NbRhAg (P6̄m2), (112̄2) surface plane
functional: ML-DFT (r2SCAN)
work function Φ: 4.27 eV